Task: estimate the ML-r²SCAN result for Au3Pd in contact with amorphous HfO2 (remark: a learned potential made the glass).
Answer: rigid work of separation 0.68 J/m2

Task: estimate the ML-r²SCAN result for crystalline Zr3Nb in contact with amorphous Al2O3, with 7 interfacial O atoms per nm² (remark: a learned potential made the glass).
Answer: rigid work of separation 2.33 J/m2

Q: What does ML-r²SCAN give for RhTi in contact with amorphous HfO2, with 7 interfacial O atoms per nm² (remark: a learned potential made the glass)?
A: The rigid work of separation is 3.87 J/m2.

Q: What does ML-r²SCAN give for NiNb in contact with amorphous Al2O3 (remark: a learned potential made the glass)?
A: The rigid work of separation is 2.23 J/m2.

Q: What does ML-r²SCAN give for MoW in contact with amorphous Al2O3 (remark: a learned potential made the glass)?
A: The rigid work of separation is 2.34 J/m2.

Q: What does ML-r²SCAN give for largely disordered WTi on amorphous HfSiO4 (remark: a learned potential made the glass)?
A: The rigid work of separation is 3.14 J/m2.

Q: What does ML-r²SCAN give for GaW on amorphous HfO2 (remark: a learned potential made the glass)?
A: The rigid work of separation is 0.92 J/m2.

Q: What does ML-r²SCAN give for AlSi on amorphous Al2O3 with 7 O/nm² between them (remark: a learned potential made the glass)?
A: The rigid work of separation is 2.77 J/m2.

Task: estimate the ML-r²SCAN result for MnV in contact with amorphous ZrO2 (remark: a learned potential made the glass).
Answer: rigid work of separation 3.47 J/m2

Q: What does ML-r²SCAN give for Ni3Si on amorphous Al2O3 (remark: a learned potential made the glass)?
A: The rigid work of separation is 1.30 J/m2.

Task: estimate the ML-r²SCAN result for crystalline AgPt on amorphous HfO2 with 4.5 O/nm² between them (remark: a learned potential made the glass).
Answer: rigid work of separation 2.39 J/m2

Task: estimate the ML-r²SCAN result for OsRu in contact with amorphous HfO2, with 2 interfacial O atoms per nm² (remark: a learned potential made the glass).
Answer: rigid work of separation 2.10 J/m2